ML estimates for possibly hypothetical materials (not first-principles results)

Formula & Space group & System & Functional & Remark & Result \\
\hline
Ba2IrH6 & Fm-3m & (111) surface & ML-DFT (r2SCAN) & - & work function Φ 1.56 eV \\
Na$_{6}$CdF$_{8}$ & Fm$\bar{3}$m, cubic & - & ML-DFT (r2SCAN) & - & m$_{h}$* 8.5 m_e \\
ThSi$_{2}$O$_{6}$ & C2/c, monoclinic & - & ML-DFT (r2SCAN) & - & m$_{h}$* 3.6 m_e \\
melt-quenched amorphous Si$_{0.57}$Sr$_{0.29}$La$_{0.14}$O$_{1.64}$ & - & - & ML-DFT (r2SCAN) & a learned potential made the glass & energy of formation per atom -3.19 eV per atom \\
GaCu2O2(AsO4) & Cmc21 & - & ML-DFT (r2SCAN) & - & conduction-band effective mass 6.6 m_e \\
W$_{2}$B on top of InAlAs$_{2}$ (001) & - & - & ML-r2SCAN with HSE06 band edges & this method failed a lab check & electron injection barrier 0.58 eV \\
D03 Fe$_{3}$Si (111) on top of tetragonal Nb$_{3}$Si$_{2}$ (111) & - & - & ML-r2SCAN+rVV10 & this method failed a lab check & W$_{sep}$ 4.67 J/m2 \\
CaLaCu$_{3}$ & Cmcm, orthorhombic & - & ML-DFT (r2SCAN) & - & formation energy -0.12 eV per atom \\
Ti$_{2}$Al$_{2}$N (0001) & R$\bar{3}$m, rhombohedral & - & ML-DFT (r2SCAN) & - & γ$_{surf}$ 1.12 J/m2 \\
Zr$_{2}$AlSb$_{4}$ & P$\bar{4}$m2, tetragonal & - & ML-r2SCAN+rVV10 & - & G 53 GPa \\
MgLu$_{2}$HfTe$_{6}$ & Cmcm, orthorhombic & - & ML-DFT (r2SCAN) & - & predicted energy gap 0.83 eV \\
KNbO$_{3}$/NaTa$_{0.5}$Sb$_{0.5}$O$_{3}$ heterojunction grown on La$_{0.5}$Y$_{0.5}$ScO$_{3}$(001) & - & - & an ML model of a dielectric-dependent hybrid with spin–orbit coupling & this method failed a lab check & conduction band offset E$_{c}$(NaTa$_{0.5}$Sb$_{0.5}$O$_{3}$) − E$_{c}$(KNbO$_{3}$) 1.36 eV \\
Ta3Pd2 & P4/mmm & - & ML-DFT (r2SCAN) & - & predicted energy gap 0.00 eV \\
Tb3SmAl2Cr2O12 & #14 & - & ML-DFT (r2SCAN) & - & G 117 GPa \\
Al$_{2}$TeS$_{5}$ & P1, triclinic & - & ML-hybrid DFT (HSE06) & - & predicted energy gap 2.51 eV \\
stannite Cu$_{2}$CdSnTe$_{4}$ & - & Li at the Cd position, at the defect's most favorable μ limit & ML-r2SCAN+rVV10 with HSE06 band edges & further charges may be stable & formation energy ΔE$_{f}$ with the Fermi level at the center of the bandgap 0.12 eV \\
HfSiS/single-layer Bi$_{2}$Te$_{3}$ contact & - & - & ML-r2SCAN+rVV10 & - & W$_{ad}$ (unrelaxed) 0.30 J/m2 \\
chalcopyrite LiAlTe$_{2}$ & - & Si at the Al position & ML-r2SCAN+rVV10 with HSE06 band edges & further charges may be stable & acceptor level (0/-) above E$_{v}$ 2.08 eV \\
SrAuAs (10$\bar{1}$1) & P6$_{3}$/mmc, hexagonal & - & ML-r2SCAN+rVV10 & - & work function Φ 2.65 eV \\
C$_{15}$H$_{11}$IO$_{2}$Cr & P$\bar{1}$, triclinic & - & ML-r2SCAN+rVV10 & - & conduction-band effective mass 9.1 m_e \\
Al$_{3}$IrAuIn$_{3}$ & P$\bar{6}$, hexagonal & - & ML-DFT (r2SCAN) & - & G 36.2 GPa \\
Ti$_{3}$C$_{2}$Cl$_{2}$/single-layer WSi$_{2}$N$_{4}$ contact & - & - & ML-r2SCAN+rVV10 & - & W$_{ad}$ (unrelaxed) 0.30 J/m2 \\
hexagonal ZnS (10$\bar{1}$0) on top of trigonal SiTe$_{2}$ (0001) & - & - & ML-r2SCAN+rVV10 & this method failed a lab check & W$_{sep}$ 0.33 J/m2 \\
Sr0.5Pb0.5Ti0.75Ge0.25O3/LaAlO3 on KTaO3(001) & - & - & an ML model of a dielectric-dependent hybrid with spin–orbit coupling & this method failed a lab check & valence band offset E$_{v}$(Sr$_{0.5}$Pb$_{0.5}$Ti$_{0.75}$Ge$_{0.25}$O$_{3}$) − E$_{v}$(LaAlO$_{3}$) 0.82 eV \\